The numbers that follow are not calculations or measurements: all are machine-learned estimates of what the specified method would give. Some random noise has been added.

For the (Ru(Si)–V(Si)) defect complex in 4H-carborundum (P63mc, no. 186), the ML-HSE06 binding energy (positive if they attract) (between neutral defects) is 1.63 eV.
Property: binding energy (positive if they attract) (between neutral defects); system: the Cl-Ag pair (Clᵢ–Ag_Si) in zinc-blende SiC; ML-HSE06 value: 2.4 eV.
The binding energy E_b for neutral defects (positive means attraction) that ML-HSE06 assigns to the bismuth–titanium complex (Bi_C–Tiᵢ) in 4H-carborundum (P6₃mc, No. 186) is about 0.2 eV.
[ML-HSE06] The binding energy of the complex (neutral pair from neutral constituents, isolated defects minus complex) for a chlorine-on-oxygen substitution complexed with sodium in an interstitial position in beta-gallium oxide is -0.4 eV.
The ML-HSE06 functional places the E_bind (positive if bound) for neutral pair from neutral constituents for C at the N position adjacent to a Pt interstitial in β-Si3N4 at 4.7 eV.
Using ML-HSE06, we find that the complex binding energy (neutral pair from neutral constituents, positive means attraction) for an O self-interstitial complexed with a Zn interstitial in C-type yttrium(III) oxide is 4.9 eV.
If you need the binding energy (positive if they attract) (between neutral defects) for Ca on Ga's site next to interstitial C in wurtzite GaN (P63mc), ML-HSE06 gives about 1.45 eV.
